Approximate values from a learned model for possibly hypothetical materials (not simulated directly):

| crystal | symmetry | system | functional | formation energy of a close antisite pair [eV] |
|---|---|---|---|---|
| orthorhombic Ga5N3S3 | Pmm2 | (S_Ga + Ga_S) defect complex, charge: 0 | ML-r2SCAN | 5.95 |